Machine-learning estimates, not calculations

BaZrO3(110) (Pm-3m) on an As2Se3(010) (P21/c) substrate
functional: surrogate r²SCAN+rVV10
work of separation: 0.6 J/m²

ZrRh3(100) (Pm-3m) on a Sr2Ta2O7(010) (Cmcm) substrate
functional: surrogate r²SCAN+rVV10
remark: this method failed a lab check: work of separation
work of separation: 1.4 J/m²

Cu(110) (Fm-3m) on an Os(0001) (P63/mmc) substrate
functional: surrogate r²SCAN+rVV10
work of separation: 3.8 J/m²

Ti5Si3(0001) (P63/mcm) on a CdF2(111) (Fm-3m) substrate
functional: surrogate r²SCAN+rVV10
remark: this method failed a lab check: work of separation
work of separation: 1.9 J/m²

WC(10-10) (P-6m2) on a Ba3P14(010) (P21/c) substrate
functional: surrogate r²SCAN+rVV10
remark: this method failed a lab check: work of separation
work of separation: 1.3 J/m²

Cmcm ZrTe5(010) on R-3m NaErS2(10-11)
functional: surrogate r²SCAN+rVV10
remark: this method failed a lab check: work of separation
work of separation: 0.4 J/m²

Ag(100) (Fm-3m) on a NbB(010) (Cmcm) substrate
functional: surrogate r²SCAN+rVV10
work of separation: 2.8 J/m²

Au(110) (Fm-3m) on a MnGa(001) (P4/mmm) substrate
functional: surrogate r²SCAN+rVV10
work of separation: 3.5 J/m²

CuTe(001) (Pmmn) on a ScPt(111) (Pm-3m) substrate
functional: surrogate r²SCAN+rVV10
work of separation: 1.5 J/m²

P42/mmc PtS(101) on P2/c InTaO4(11-1)
functional: surrogate r²SCAN+rVV10
work of separation: 1.2 J/m²

CaSnO3(001) (orthorhombic perovskite type) covered by W(110)
functional: surrogate r²SCAN+rVV10
remark: this method failed a lab check: a work of adhesion's change between two substrates
work of separation: 3.2 J/m²

Ni2B(112) (CuAl2 type) covered by CuZn(110)
functional: surrogate r²SCAN+rVV10
remark: this method has passed no lab check, and failed one on pairs that react
work of separation: 3.4 J/m²

S-terminated Ti2SC(0001) (211 MAX type) covered by Be(0001)
functional: surrogate r²SCAN+rVV10
remark: this method has passed no lab check, and failed one on pairs that react
work of separation: 1.5 J/m²

Fd-3m SrPd2(100) on P6/mmm ThNi2(10-10)
functional: surrogate r²SCAN+rVV10
work of separation: 3.4 J/m²

P-6m2 NbN(10-12) on I-4 Ni3P(110)
functional: surrogate r²SCAN+rVV10
work of separation: 3.6 J/m²

Ti2C(110) (Fd-3m) on a LaOCl(001) (P4/nmm) substrate
functional: surrogate r²SCAN+rVV10
remark: this method failed a lab check: work of separation
work of separation: 0.8 J/m²

I41/amd Mo2N(001) on Fm-3m Cu(111)
functional: surrogate r²SCAN+rVV10
work of separation: 3 J/m²

LaPt2(100) (Fd-3m) on a Ge(110) (Fd-3m) substrate
functional: surrogate r²SCAN+rVV10
remark: this method failed a lab check: work of separation
work of separation: 2.3 J/m²

WP2(010) (Cmc21) on a LiI(100) (Fm-3m) substrate
functional: surrogate r²SCAN+rVV10
remark: this method failed a lab check: work of separation
work of separation: 0.2 J/m²

P63/mmc Os(0001) on P-3m1 SnS2(0001)
functional: surrogate r²SCAN+rVV10
remark: this method failed a lab check: work of separation
work of separation: 2.3 J/m²

LaSn3(111) (Pm-3m) on a Ba2NF(01-12) (R-3m) substrate
functional: surrogate r²SCAN+rVV10
remark: this method failed a lab check: work of separation
work of separation: 0.5 J/m²

MoN(10-10) (P63mc) on a TbAs(100) (Fm-3m) substrate
functional: surrogate r²SCAN+rVV10
work of separation: 2.2 J/m²

Ru7B3(10-10) (P63mc) on a GeTe(11-20) (R3m) substrate
functional: surrogate r²SCAN+rVV10
remark: this method failed a lab check: work of separation
work of separation: 2.4 J/m²

Cmcm YGe3(010) on P63/mmc Zr2InN(0001)
functional: surrogate r²SCAN+rVV10
work of separation: 4.4 J/m²

Si(110) (Fd-3m) on a Na3Sb(0001) (P63/mmc) substrate
functional: surrogate r²SCAN+rVV10
work of separation: 0.7 J/m²

Tb(10-10) (P63/mmc) on a LaZn5(10-10) (P6/mmm) substrate
functional: surrogate r²SCAN+rVV10
work of separation: 2.7 J/m²

NiGe(101) (Pnma) on a TiTe2(0001) (P-3m1) substrate
functional: surrogate r²SCAN+rVV10
work of separation: 1 J/m²

R-3m Bi3Se4(0001) on Im-3m W(110)
functional: surrogate r²SCAN+rVV10
work of separation: 2.2 J/m²

V2GaC(0001) (P63/mmc) on a KAuO2(011) (Pmmm) substrate
functional: surrogate r²SCAN+rVV10
remark: this method failed a lab check: work of separation
work of separation: 4.4 J/m²

IrO2(110) (P42/mnm) on a Mo3Al2C(100) (P4132) substrate
functional: surrogate r²SCAN+rVV10
work of separation: 4 J/m²

CoSi(110) (P213) on a LaPt2(110) (Fd-3m) substrate
functional: surrogate r²SCAN+rVV10
work of separation: 3.2 J/m²

CoSi2(111) (Fm-3m) on a MgCu2(111) (Fd-3m) substrate
functional: surrogate r²SCAN+rVV10
work of separation: 3 J/m²